ML estimates for known or invented materials (not calculations)

Compound, Symmetry, Case, Method, Result
K3Na2Nb3Cd3O14, Cmcm, -, ML-r2SCAN shifted to the HSE06 gap, refractive index at 589 nm for light polarized along c 1.84
ordered AlSb0.5P0.5, "I-42d, no. 122", -, ML-r2SCAN + spin-orbit coupling, "bandgap (r2SCAN, SOC included) 1.42 eV"
ordered Cs0.75Li0.25Si, "Pnma, no. 62", -, ML-r²SCAN, largest phonon frequency in the Brillouin zone 510 cm⁻¹
CsK2Ag3P2, "R-3m, no. 166", -, ML-r2SCAN+rVV10, density-of-states mass of conduction electrons 0.43 m_e
CrNb10VGeTe15, Pm, -, ML-r²SCAN, largest site-resolved magnetic moment 3.31 μ_B
Ta2CBi, "R3m, no. 160", -, ML-r²SCAN, reflectivity at 650 nm 58.0 %
C13H11NS2, "P-1, no. 2", -, ML-r²SCAN, hole DOS effective mass 6.6 m_e
Ba2Zn7F18, P-1, -, ML-r²SCAN, mean sound velocity v_m 2.75 km s⁻¹
hexagonal ScMnO3, -, -, ML-r2SCAN+U shifted to the HSE06 gap, ideal PCE at 0.5 μm absorber thickness (direct transitions only) 6.9 %
Ba2Ga3Se6, "Pbca, no. 61", at 300 K, ML-r²SCAN, lattice thermal conductivity along [001] 1.03 W m-1 K-1
Sc5Sr4Ru, "P4/mmm, no. 123", -, ML-r²SCAN, mean-field transition temperature T_MF 160 K
ordered Sr0.5Ca0.5B4, "P4/mbm, no. 127", -, ML-r²SCAN, cohesive energy of the solid 5.83 eV per atom
La8PdTa6TeO32, "P1, no. 1", -, ML-r²SCAN, stiffness coefficient c11 240 GPa
Sm2(GeN2)3, C2/m, -, ML-r²SCAN, volume 13.7 Å3/atom
K2TiGe2O7, "C2/c, no. 15", -, ML-r²SCAN, average phonon wavenumber 358 cm⁻¹
SrTi2O5, "Cmc21, no. 36", -, ML-r2SCAN + spin-orbit coupling, conduction-electron spin splitting 0.0 meV